Within ML-r2SCAN+rVV10 with HSE06 band edges, Pb(111) on top of LaPO4(010) is found to have a φ_Bn of 3.36 eV.
Ru(0001) on top of MgO(110) was studied in ML-r2SCAN+rVV10 with HSE06 band edges, where its φ_Bn equals 3.14 eV.
CuZn(110) on top of polar orthorhombic hafnia-structured ZrO2(110) was studied in ML-r2SCAN+rVV10 with HSE06 band edges, where its φ_Bn equals 2.05 eV.
Within ML-r2SCAN+rVV10 with HSE06 band edges, Zn(0001) on top of Ta3N5(011) is found to have a φ_Bn of 0.00 eV.
Within ML-r2SCAN+rVV10 with HSE06 band edges, Ga(010) on top of LaPO4(010) is found to have a φ_Bn of 3.49 eV.
Within ML-r2SCAN+rVV10 with HSE06 band edges, Mg(0001) on Ga2O3(010) (β-gallia structure) is found to have a φ_Bn of 0.34 eV.
Within ML-r2SCAN+rVV10 with HSE06 band edges, Rh(111) on top of SnO2(110) is found to have a φ_Bn of 0.17 eV.
Within ML-r2SCAN+rVV10 with HSE06 band edges, Pb(111) on YF3(010) (β-YF3 structure) is found to have a φ_Bn of 3.42 eV.
Within ML-r2SCAN+rVV10 with HSE06 band edges, Ir(111) on SrF2(111) (fluorite structure) is found to have a φ_Bn of 4.30 eV.
Within ML-r2SCAN+rVV10 with HSE06 band edges, Zn(0001) on top of SrF2(111) is found to have a φ_Bn of 3.39 eV.
Within ML-r2SCAN+rVV10 with HSE06 band edges, Ir(001) on top of KBr(110) is found to have a φ_Bn of 2.47 eV.
Ni(111) on top of MgWO4(010) was studied in ML-r2SCAN+rVV10 with HSE06 band edges, where its φ_Bn equals 0.80 eV.
Cu(001) on top of anatase-structured TiO2(101) was studied in ML-r2SCAN+rVV10 with HSE06 band edges, where its φ_Bn equals 0.13 eV.
Within ML-r2SCAN+rVV10 with HSE06 band edges, Pb(111) on KCl(110) (rock salt structure) is found to have a φ_Bn of 2.77 eV.
Within ML-r2SCAN+rVV10 with HSE06 band edges, Ni(001) on top of BiOCl(001) is found to have a φ_Bn of -0.09 eV.
Al3Sc(111) on top of AlN(10−10) was studied in ML-r2SCAN+rVV10 with HSE06 band edges, where its φ_Bn equals 2.55 eV.